Calculated results with some random noise added

We ran approximate HSE06 on the nearest-neighbour pair of Zr substituting for Hf and a vacancy left by a missing O atom in monoclinic HfO2 and found that its binding energy associated with Zr_Hf(-1) + v_O(-1) → Zr_Hf–v_O(-2) is 0.17 eV.

When a complex of a Mg_Hf substitution and a missing oxygen atom in HfZrO4 in Pc (an ordered alloy) is calculated with approximate HSE06 (remark: the host may rearrange around Mg_Hf–v_O(+2); a lower state of Mg_Hf–v_O(+2) may be missing; the host may rearrange around Mg_Hf(0)), the binding energy (positive if they attract) (Mg_Hf(0) + v_O(+2) → Mg_Hf–v_O(+2)) is 1.41 eV.